Estimates, from a fitted model

# ML-estimated Debye temperature θ_D [K]; ML-estimated melting point [K]
Pb₂Pt, 150, 908
B₂DyIr₂, 270, 2232
Pb₂Se₂Zn, 150, 878
B₂FeGeRu₄, 420, 1778
AsLi₂Rb, 260, 1039
AsScV (F4̄3m, cubic), 380, 2055
CuSi₂Y, 470, 1496
FeGe₂P₃, 490, 1180
MgNa₆S₄, 350, 1306
Sr₀.₉Li₀.₁Ru₂Zn₁₀, 320, 1219
Al₅Pd₄Sm₂, 340, 1709
Hf6NiPt2, 210, 1926
B₂LaZr₂, 350, 1913
Al₆Hf₁₈LuPt₅, 250, 1962
AsCoLi, 320, 1202
Ag₂MgSnTe₄, 160, 971
FeNbO₅Sr, 430, 1736
AlPd₃, 330, 1632
K0.2375Tl0.7125Ni1.86Se2 (I4/mmm), 180, 1049
Eu3Bi8Ir4, 140, 1272
AsKS, 190, 751
CaNb2Ni2C, 350, 1644
Al₁.₀₁Co₀.₄₈₀₂Na₀.₀₁₄₈Ni₀.₄₉₅, 540, 1667
AgBaDyTe₃, 170, 1443